Approximate values from a learned model for possibly hypothetical materials (not first-principles results)

ML-r²SCAN+rVV10 with HSE06 band edges run on 1L BiOCl in contact with Cu (111) (remark: this method failed a lab check) finished: electron barrier = -0.25 eV
an ML model of the study of a defect (r²SCAN+rVV10, against HSE06's band edges) run on ErSbTe3 (P2/m), hydrogen interstitial (H_i) (remark: further charges may be stable) finished: defect's formation energy in mid-gap, under the growth that favours it = 1.64 eV
ML-r²SCAN with HSE06 band edges run on Ta4Co5As5 (I-4), tellurium-for-arsenic substitution (Te_As), in the growth that favours it most (remark: further charges may be stable) finished: formation energy with Fermi level in mid gap = 0.14 eV
an ML model of a dielectric-dependent hybrid with spin–orbit coupling run on KNbO3/Sr0.5Pb0.5HfO3 heterostructure (substrate: KTaO3(001)) (remark: this method failed a lab check) finished: hole barrier from the first layer into the second = -0.78 eV
ML-HSE06 hybrid DFT run on non-crystalline Te-Se-Ga-As-Si (16 at.% Se, 15 at.% Ga, 14 at.% As and 12 at.% Si, balance Te) (remark: a learned potential made the glass) finished: predicted gap without tail states = 1.69 eV
ML-HSE06 hybrid DFT run on La2AgAlSe5 (Cmc2_1) finished: predicted band gap = 1.80 eV
ML-r2SCAN meta-GGA run on Cr2AgAu9 (P4/mmm) (remark: without LO-TO splitting) finished: highest zone-center phonon frequency = 187 cm-1
ML-r²SCAN with HSE06 band edges run on RhSb on SiGe(110) (remark: this method failed a lab check) finished: electron barrier = 0.78 eV
ML-HSE06 hybrid DFT run on SrAl2SiO3N2 (P212121) finished: predicted band gap = 5.32 eV
ML-r2SCAN meta-GGA run on Ti2Ta2NbH5 (R3m) finished: shear modulus = 61 GPa
ML-r²SCAN+rVV10 run on Fe (110)/corundum-structured In2O3 (01−12) interface (remark: this method failed a lab check) finished: work of separation = 2.49 J/m²
ML-r2SCAN meta-GGA run on Ni14Sn12Mo6Pb7F9 (R-3m) finished: shear modulus = 35.6 GPa
ML-RPBE run on Er2Cu2O5 (P1), (001) surface finished: adsorption energy of H by RPBE = -0.96 eV
ML-r²SCAN+rVV10 with HSE06 band edges run on cubic TbZn (110)/monoclinic Lu2SiO5 (11-1) interface (remark: this method failed a lab check; 4f levels left out) finished: electron barrier = 1.44 eV
ML-HSE06 hybrid DFT run on C8H8ClN3O5Ru(1-10) slab (P-1), from the bulk band edges finished: ionization energy = 6.38 eV
ML-r²SCAN+rVV10 run on InGeTe3 (P-1), (001) surface, from the bulk band edges finished: ionization energy = 5.42 eV
ML-r2SCAN meta-GGA run on non-crystalline Se-S-Si (20 at.% S and 15 at.% Si, balance Se) (remark: a learned potential made the glass) finished: static dielectric constant = 6.22
ML-r²SCAN with hybrid band edges run on amorphous Ti0.9Lu0.1O1.42N0.35 on GaN (remark: a learned potential made the glass; this method failed a lab check) finished: electron barrier = 0.25 eV
ML-r2SCAN meta-GGA run on ScPuO5 (Immm) finished: hole mass = 2.07 m_e
ML-HSE06 hybrid DFT run on GaTaF6 (P2/c) finished: predicted band gap = 5.14 eV
ML-r2SCAN meta-GGA run on non-crystalline Ta30.6B2.7Sc1O32.8N32.8 (remark: a learned potential made the glass) finished: static dielectric constant = 24.2
ML-r2SCAN meta-GGA run on W2Rh9Ag (P4/mmm) finished: predicted band gap = 0.00 eV
ML-r²SCAN with HSE06 band edges run on Zn2TaN3 (Cmc2_1), nitrogen interstitial (N_i) (remark: further charges may be stable) finished: transition level above valence band (0/-1) = 2.29 eV
ML-r²SCAN+rVV10, averaged at 300 K run on NaGaMo2O8 (C2/c) finished: mean hole mass = 6.0 mₑ
ML-r²SCAN+rVV10 run on AgCuMgZrTe4(110) slab (I-4) finished: surface energy = 0.48 J/m2
an ML model of the study of adsorption in HSE06 (starting from r²SCAN's structures) run on Mg2NiIn3(061) slab (Cmcm) finished: adsorption energy of S by HSE06 = -1.66 eV
ML-r2SCAN meta-GGA run on solid solution of nitrogen in aluminum at a temperature of 450 K finished: free energy of segregation to grain boundaries = -0.39 eV
ML-r²SCAN+rVV10 run on non-crystalline Te-Se-Ge (37 at.% Se and 25 at.% Ge, balance Te) (remark: a learned potential made the glass) finished: Young's modulus = 17.0 GPa
ML-HSE06 with spin–orbit coupling run on In0.6875Ga0.3125As/Al0.5625Ga0.4375P heterostructure (substrate: InP(110)) (remark: this method failed a lab check) finished: hole barrier from the first layer into the second = 0.48 eV
ML-HSE06 hybrid DFT run on MgGeAsP (Cc), vacancy on the arsenic sublattice (V_As) (remark: further charges may be stable) finished: transition level above valence band (0/-1) = 0.78 eV
ML-r²SCAN+rVV10 with HSE06 band edges run on Fe(110) on BaO-ended BaZrO3(001) (cubic perovskite structure) finished: electron barrier = 1.06 eV
ML-r²SCAN+rVV10 run on I4/mmm SrO2(001) on Fm-3m Cu(100), fit 2 (remark: this method failed a lab check) finished: work of separation = 2.17 J/m²